Machine-learning estimates, not calculations

ML-estimated HSE06 gives interstitial Al diffusion in ZnO [P63mc, hexagonal] (wurtzite, +1 charge state) a migration barrier of 1.1 eV. ML-HSE06 gives a Cl–Mn defect pair (Cl(N)–Mn(Ga)) in α-GaN a binding energy (positive if they attract) (Fermi level at the valence band's top) of -0.71 eV. surrogate HSE06 predicts that an As–Fe defect pair (As(Ga)–Fe(Ga)) in beta-Ga2O3 [C2/m, monoclinic] (remark: shallow levels aren't counted) has a transition level above valence band (+2/+1) of 2.77 eV. ML-HSE06 gives Ge on Si's site next to interstitial H in 3C-SiC [F-43m] (remark: shallow levels aren't counted) a transition level above valence band (+1/-1) of 1.85 eV. estimated HSE06 predicts that Ca on Hf's site next to interstitial Na in monoclinic HfO2 [P21/c] (remark: shallow levels aren't counted) has a transition level above valence band (+1/-1) of 0.96 eV. ML-estimated HSE06 predicts that Al on Ga's site next to interstitial Li in zinc-blende GaAs [F-43m] has a binding energy (positive if they attract) (Al_Ga(0) + Li_i(+1) → Al_Ga–Li_i(+1)) of -0.06 eV. estimated r²SCAN gives interstitial As diffusion in Cu2O [Pn-3m, cubic] (cuprite, -1 charge state) a migration barrier of 0.69 eV. ML-estimated HSE06 predicts that a Ga–N defect pair (Ga(Al)–N(i)) in sapphire (Al2O3) (remark: shallow levels aren't counted) has a transition level above valence band (-1/-3) of 7.72 eV.